# Neural-network predictions for materials that may not exist

a-Ti0.64Zr0.23Hf0.13O2 | ML-r2SCAN with HSE06's shift (remark: a learned potential made the glass; this method failed a lab check) | predicted Tauc-plot optical bandgap 4.14 eV